Estimates, from a fitted model

Columns: ML-estimated atomic volume [Å³/atom]; ML-estimated formation enthalpy [eV/atom]
NpH6NPbO6 is 10.97 -1.33
H2U6O2BrF (P21) is 17.62 -1.51
NaU2Au10O24 is 14.07 -0.82
K2PuI6 is 43.8 -1.47
Ac2Mg3Ag3As9O30 is 13.58 -1.88